| crystal | symmetry | system | method | remark | result |
|---|---|---|---|---|---|
| Sc8GeP3Se4 | R-3m | - | ML-DFT-r2SCAN | without LO-TO splitting | highest zone-center phonon 331 cm-1 |
| ordered Mg₀.₂₅Cd₀.₇₅O | #215 | magnesium-site lithium (LiMg), in the growth environment that most promotes this defect | ML-r2SCAN with HSE06 band edges | further charges may be stable | formation energy with Fermi level in mid gap 1.50 eV |
| Ta₃V₆Cd₂B₁₆ | #166 | (0001) surface | ML-DFT-r2SCAN | - | adsorption energy of H2O by r2SCAN -0.44 eV |
| CuTe₄Pd₆ | #2 | (2-11) surface | ML-DFT-r2SCAN | - | work function 4.82 eV |